Surrogate-model predictions

We ran surrogate r²SCAN+rVV10 on cubic CaF₂ (110) with a perovskite Ti₃AlN (100) overlayer (remark: this method failed a lab check: work of separation) and found that its ideal work of separation (W_sep) is 0.8 J/m2. We ran surrogate r²SCAN+rVV10 on monoclinic HfS₃ (001) with an orthorhombic Ag₃Sn (100) overlayer (remark: this method failed a lab check: work of separation) and found that its ideal work of separation (W_sep) is 0.5 J/m2. We ran surrogate r²SCAN+rVV10 on orthorhombic SrHfO₃ (101) with a tetragonal Ba₂SnO₄ (001) overlayer and found that its ideal work of separation (W_sep) is 2.6 J/m2. When Cmcm YGe3(010) on R-3m RbDyS2(10-11) is calculated with surrogate r²SCAN+rVV10 (remark: this method failed a lab check: work of separation), the ideal work of separation (W_sep) is 1.2 J/m2. When Im-3m W(110) on P21/c TlAsS2(001) is calculated with surrogate r²SCAN+rVV10 (remark: this method failed a lab check: work of separation), the ideal work of separation (W_sep) is 2.6 J/m2. We ran surrogate r²SCAN+rVV10 on Pnma IrGe(001) on Fm-3m YPo(100) and found that its ideal work of separation (W_sep) is 2.2 J/m2. We ran surrogate r²SCAN+rVV10 on cubic BN (100) with a tetragonal ZrAl₃ (001) overlayer (remark: this method failed a lab check: work of separation) and found that its ideal work of separation (W_sep) is 3 J/m2. We ran surrogate r²SCAN+rVV10 on spinel MgIn₂S₄ (100) with a cubic RuS₂ (100) overlayer and found that its ideal work of separation (W_sep) is 0.6 J/m2. We ran surrogate r²SCAN+rVV10 on bcc Nb (110) with a rhombohedral Ni₃C (01-12) overlayer and found that its ideal work of separation (W_sep) is 4.5 J/m2. When Fm-3m Cu(111) on Pnma TiB(001) is calculated with surrogate r²SCAN+rVV10, the ideal work of separation (W_sep) is 3.6 J/m2. When hexagonal Pt₂B (10-10) with a tetragonal Sr₂Nb₅O₉ (001) overlayer is calculated with surrogate r²SCAN+rVV10, the ideal work of separation (W_sep) is 1.9 J/m2. When orthorhombic Na₂S₅ (001) with a cubic ZnS (110) overlayer is calculated with surrogate r²SCAN+rVV10, the ideal work of separation (W_sep) is 0.5 J/m2. We ran surrogate r²SCAN+rVV10 on monoclinic PbTi₃O₇ (001) with a marcasite-type CuSe₂ (010) overlayer (remark: this method failed a lab check: work of separation) and found that its ideal work of separation (W_sep) is 0.3 J/m2. We ran surrogate r²SCAN+rVV10 on I4/mcm Ta2Ni(211) on Fm-3m PtSn2(110) and found that its ideal work of separation (W_sep) is 3 J/m2. When orthorhombic SrSn (111) with a cubic MgPd (110) overlayer is calculated with surrogate r²SCAN+rVV10, the ideal work of separation (W_sep) is 1.5 J/m2. When orthorhombic Cu₃Sn (100) with a tetragonal InBi (102) overlayer is calculated with surrogate r²SCAN+rVV10, the ideal work of separation (W_sep) is 1.1 J/m2. When Cmcm ScGe(111) on P63/mmc Ta3AlC2(0001) is calculated with surrogate r²SCAN+rVV10, the ideal work of separation (W_sep) is 3.6 J/m2. When the interface between Mo (110) and B-terminated YB₂ (0001) is calculated with surrogate r²SCAN+rVV10 (remark: this method has passed no lab check, and failed one on pairs that react), the separation work is 6.3 J/m2. When hexagonal InN (0001)B with a trigonal Ge₂Sb₂Te₅ (0001) overlayer is calculated with surrogate r²SCAN+rVV10, the ideal work of separation (W_sep) is 0.6 J/m2. When L10 MnPt (101) with an orthorhombic CaAg (010) overlayer is calculated with surrogate r²SCAN+rVV10, the ideal work of separation (W_sep) is 2.1 J/m2. We ran surrogate r²SCAN+rVV10 on rhombohedral MgCN₂ (01-12) with a trigonal MgAl₂C₂ (10-11) overlayer and found that its ideal work of separation (W_sep) is 1 J/m2. We ran surrogate r²SCAN+rVV10 on hexagonal NiAs (10-11) with an orthorhombic YGe₃ (001) overlayer and found that its ideal work of separation (W_sep) is 2.1 J/m2. When cubic TmMg (100) with a perovskite Ti₃AlN (100) overlayer is calculated with surrogate r²SCAN+rVV10, the ideal work of separation (W_sep) is 2.5 J/m2. We ran surrogate r²SCAN+rVV10 on cubic Rb₂TeCl₆ (111) with a fcc Pd (111) overlayer (remark: this method failed a lab check: work of separation) and found that its ideal work of separation (W_sep) is 0.6 J/m2. We ran surrogate r²SCAN+rVV10 on rosiaite-type PbSb₂O₆ (10-11) with an orthorhombic Ru₂Si (010) overlayer (remark: this method failed a lab check: work of separation) and found that its ideal work of separation (W_sep) is 1.8 J/m2. We ran surrogate r²SCAN+rVV10 on rhombohedral CdCl₂ (0001) with a monoclinic Ga₂Se₃ (010) overlayer and found that its ideal work of separation (W_sep) is 0.2 J/m2. We ran surrogate r²SCAN+rVV10 on Im-3m Ta(110) on P63/mmc Zr2InN(10-10) and found that its ideal work of separation (W_sep) is 2.1 J/m2. We ran surrogate r²SCAN+rVV10 on α-W (110) with a rhombohedral NiS (11-20) overlayer and found that its ideal work of separation (W_sep) is 3.6 J/m2. We ran surrogate r²SCAN+rVV10 on the interface between Ca (111) and Sn-terminated CaSnO₃ (010) (remark: this method failed a lab check: a work of adhesion's change between two substrates) and found that its separation work is 3.3 J/m2. When cubic ScPtSb (110) with an orthorhombic BaPd (010) overlayer is calculated with surrogate r²SCAN+rVV10 (remark: this method failed a lab check: work of separation), the ideal work of separation (W_sep) is 1.3 J/m2. When cubic NaCl (110) with a cubic LaH₂ (111) overlayer is calculated with surrogate r²SCAN+rVV10 (remark: this method failed a lab check: work of separation), the ideal work of separation (W_sep) is 0.4 J/m2. When rosiaite-type PbSb₂O₆ (10-11) with a fcc Cu (100) overlayer is calculated with surrogate r²SCAN+rVV10 (remark: this method failed a lab check: work of separation), the ideal work of separation (W_sep) is 1.6 J/m2.